formula & symmetry & system & theory & remark & result \\
\hline
monoclinic Sc$_2$Ba$_3$N$_4$ & C2/c & absolute temperature 300 K & ML-r²SCAN & - & coherence contribution to lattice thermal conductivity in percent 22.8 \\
Ru3Pd5Zn2 & R-3m & - & ML-r²SCAN & - & average volume per atom 14.2 A^3/atom \\
tetragonal CrRb$_3$F$_7$ & P4/mbm & - & ML-r2SCAN+U and HSE06 & - & total integrated IR intensity 2709 km/mol \\
cubic RhFr$_3$H$_6$ & Fm$\bar{3}$m & - & ML-HSE & - & predicted minimum direct band gap 3.96 eV \\
Li2(OH)Cl & Pnma & Cl vacancy & ML-r2SCAN with HSE06 band edges & further charges may be stable & donor ionization energy (+1/0) 1.72 eV \\
tetragonal CBi$_2$ & P4/mmm & - & ML-r²SCAN & - & L* value 80.2 \\
tetragonal MgNi$_2$MnN & P4/mmm & - & ML-r²SCAN & - & solar absorptance α$_s$ (opaque) 48.9 % \\
In0.8125Ga0.1875As0.1875P0.8125/In0.875Al0.125As0.5625P0.4375 on InP(001) & - & - & ML-HSE06 + SOC & - & predicted bandgap of In$_{0.875}$Al$_{0.125}$As$_{0.5625}$P$_{0.4375}$ 1.03 eV \\
triclinic CaAg2BeF8 & P-1, no. 2 & at 300 kelvin & ML-r²SCAN & - & LTC along the c-axis 1.52 W m⁻¹ K⁻¹ \\
CaSc2MoO6 & P1 & - & ML-r2SCAN+U & - & largest sphere-integrated spin magnetisation 1.14 μB \\
monoclinic C$_3$H$_6$O$_4$ & P2$_1$/c & - & ML-r2SCAN+rVV10 shifted to the HSE06 gap & - & refractive index extrapolated to infinite wavelength 1.549 \\
hexagonal Ga$_3$Ti$_7$Y$_3$Sb$_3$ & P$\bar{6}$2m & - & ML-r²SCAN & - & ρ$_{calc}$ 5.89 g/cm3 \\
tetragonal Sn$_4$Mg & I4/mmm & - & ML-r²SCAN & - & phonon band center 115 cm^-1 \\
TiZrPdMn & I4mm & - & ML-r²SCAN & - & imaginary part of the dielectric constant due to interband transitions at 1 eV 40.2 \\
tetragonal Pt$_3$Zn$_8$Sc$_{15}$Zr$_4$ & P4/mmm & - & ML-r²SCAN & - & transverse contraction ratio 0.278 \\
Zn(0001) on MoSi2(110) (molybdenum disilicide structure) & - & - & ML-r2SCAN+rVV10 & this method failed a lab check & min(W$_{sep}$, 2γ_metal) 1.16 J/m^2 \\